## C₁₆H₁₈OSe [P1̄, No. 2]
ML-r2SCAN + SOC results
magnitude of the conduction-band spin splitting: 0.0 meV

## LaSiF₇ [P2₁/c, No. 14]
ML-r2SCAN + SOC results
magnitude of the conduction-band spin splitting: 0.0 meV